Surrogate-model predictions

{"formula": "anatase (TiO2)", "case": "single Sn atom replacing Ti as a nearest neighbour of one Cl atom in place of a host O atom", "xc": "ML-predicted HSE06", "E_B (neutral) [eV]": -0.03}
{"formula": "monoclinic HfO2", "sg": "P21/c", "case": "complex of the W_Hf substitutional defect and a single Cu interstitial at nearest-neighbour separation", "xc": "surrogate HSE06", "fixed-charge binding energy (q = -1) [eV]": 0.8}
{"formula": "4H-SiC", "sg": "P63mc", "case": "single Zn atom replacing Si and one Re atom in place of a host C atom on neighbouring sites", "xc": "ML-estimated HSE06", "binding energy for Re_C(+3) + Zn_Si(-2) → Re_C–Zn_Si(+1) [eV]": 3.71}
{"formula": "wurtzite GaN", "case": "Ta atom occupying a Ga site beside a B_Ga substitution", "xc": "estimated HSE06", "binding energy, neutral complex from neutral partners [eV]": 0.34}
{"formula": "hafnon, HfSiO4", "case": "complex of sodium replacing a hafnium atom and phosphorus at a hafnium site", "xc": "ML-HSE06", "binding energy (positive if they attract) (Fermi level at the conduction band's bottom) [eV]": -2.12}
{"formula": "m-ZrO2", "case": "La on the Zr site paired with the vanadium interstitial", "xc": "estimated hybrid DFT (HSE06)", "pairing energy for (La_Zr–vanadium_i)^{2+} from La_Zr^{-} + vanadium_i^{3+} (positive if bound) [eV]": 0.86}
{"formula": "alpha-quartz SiO2", "case": "Se atom occupying an O site beside Ge on the Si site", "xc": "estimated HSE06", "stabilization energy of the pair in Ge_Si(0) + Se_O(+1) → Ge_Si–Se_O(+1) [eV]": 0.49}
{"formula": "bixbyite In2O3", "case": "Ta on In's site next to interstitial F", "xc": "ML-HSE06", "equilibrium binding energy at the conduction band's bottom [eV]": 0.99}
{"formula": "2H-WSe2", "sg": "P63/mmc", "case": "Fe on W's site next to Mn on W's site", "xc": "ML-predicted HSE06", "charge-conserving binding energy for Fe_W(0) + Mn_W(+1) → Fe_W–Mn_W(+1) [eV]": 0.06}
{"formula": "Hf0.5Zr0.5O2 in hafnia's polar orthorhombic form, with Hf and Zr in alternate (001) planes", "case": "Sr replacing a Hf atom beside Hf at a Zr site", "xc": "surrogate HSE06", "binding energy evaluated at mid-gap [eV]": 0.08}
{"formula": "silicon", "case": "single Se atom replacing Si and Ga on the Si sublattice on neighbouring sites", "xc": "surrogate HSE06", "stabilization energy of the pair in Ga_Si(-1) + Se_Si(+2) → Ga_Si–Se_Si(+1) [eV]": 1.41}
{"formula": "zinc-blende SiGe", "sg": "F-43m", "case": "complex of a B_Ge substitution and a N interstitial, an ordered alloy", "xc": "ML-HSE06", "neutral binding energy [eV]": 1.23}
{"formula": "zinc-blende ZnSe", "sg": "F-43m", "case": "one Ca atom in place of a host Zn atom as a nearest neighbour of K substituting for Zn", "xc": "estimated HSE06", "binding energy for all-neutral constituents [eV]": 0.11}
{"formula": "rutile SnO2", "case": "nearest-neighbour pair of Nb substituting for Sn and substitutional Nb on the Sn site", "xc": "ML-predicted HSE06", "binding energy of the pair in charge state +2 [eV]": -0.18}
{"formula": "wurtzite AlN", "case": "complex of a Li atom occupying an Al site and W replacing an Al atom", "xc": "ML-predicted HSE06", "energy gain upon Li_Al(-2) + W_Al(+2) → Li_Al–W_Al(0) [eV]": 2.24}
{"formula": "orthorhombic Si2N2O", "case": "Sn substituting for Si in the first coordination shell of N at a site normally held by O", "xc": "ML-estimated HSE06", "energy released by the reaction N_O(-1) + Sn_Si(-2) → N_O–Sn_Si(-3) [eV]": -1.12}
{"formula": "zinc-blende GaAs", "case": "Ge on Ga's site next to interstitial As", "xc": "ML-HSE06", "binding energy (positive if they attract) (Ge_Ga(+1) + As_i(+1) → Ge_Ga–As_i(+2)) [eV]": -0.26}
{"formula": "zinc blende InP", "sg": "F-43m", "case": "complex formed by substitutional Hf on the In site and an interstitial vanadium atom", "xc": "ML-estimated HSE06", "binding energy of the complex (Hf(In)⁺ + vanadiumᵢ⁰ → (Hf(In)-vanadiumᵢ)⁺, energy released on pairing) [eV]": 0.22}
{"formula": "zinc-blende GaP", "case": "Mg on Ga's site next to Se on P's site", "xc": "ML-HSE06", "binding energy, neutral complex from neutral partners [eV]": 2.91}
{"formula": "beta-Ga2O3", "case": "nearest-neighbor pair of a strontium atom occupying a gallium site and substitutional barium on the gallium sublattice", "xc": "ML-HSE06", "neutral complex dissociation energy [eV]": 1.11}
{"formula": "rhombohedral LaAlO3", "case": "Be at a site normally held by La directly beside Ti on the Al sublattice", "xc": "ML-estimated HSE06", "complex binding energy, Be_La(+2) + Ti_Al(+1) → Be_La–Ti_Al(+3) [eV]": 0.12}
{"formula": "α-Al2O3", "case": "P on Al's site next to interstitial Li", "xc": "ML-HSE06", "binding energy (attraction positive) for P_Al(-4) + Li_i(-1) → P_Al–Li_i(-5) [eV]": 2.17}
{"formula": "C-type Sc2O3", "case": "N on O's site next to interstitial Cu", "xc": "ML-estimated HSE06", "complex binding energy for total charge +2 [eV]": 0.6}
{"formula": "alpha-Ge", "case": "Ge monovacancy immediately neighbouring Te on the Ge sublattice", "xc": "estimated HSE06", "binding energy (positive if they attract) (between neutral defects) [eV]": 3.06}
{"formula": "wurtzite ZnO", "sg": "P63mc", "case": "C_O-S_O pair", "xc": "ML-predicted HSE06", "binding energy (positive if they attract) (C_O(+1) + S_O(0) → C_O–S_O(+1)) [eV]": 0.86}
{"formula": "rutile GeO2", "case": "Mg_Ge-Si_O complex", "xc": "ML-HSE06", "binding energy, neutral complex from neutral partners [eV]": 4.37}
{"formula": "2H-MoS2", "case": "Cl replacing a S atom beside a Ba_Mo substitution", "xc": "ML-estimated HSE06", "charge-conserving binding energy for Ba_Mo(-2) + Cl_S(+1) → Ba_Mo–Cl_S(-1) [eV]": 1.49}
{"formula": "C", "sg": "Fd-3m", "case": "N_i interstitial beside Ga substituting for C", "xc": "estimated HSE06", "binding energy of the neutral pair [eV]": 2.78}
{"formula": "zircon (ZrSiO4)", "case": "complex of a single C atom replacing O and one N atom in place of a host O atom at nearest-neighbour separation", "xc": "ML-predicted HSE06", "binding energy in the neutral charge state [eV]": 2.36}
{"formula": "β-Si3N4", "case": "Zr atom occupying a Si site beside Se on the N site", "xc": "ML-estimated HSE06", "binding energy with the Fermi level at the conduction band's bottom [eV]": 0.19}
{"formula": "tetragonal SnO", "case": "extra, interstitial copper atom beside a Mg_Sn substitution", "xc": "estimated HSE06", "binding energy in the neutral charge state [eV]": 0.53}
{"formula": "CuAu-I ordered InGaAs2", "case": "Ge_Ga-V_As pair, an ordered alloy", "xc": "ML-HSE06", "binding energy of the neutral pair [eV]": 0.22}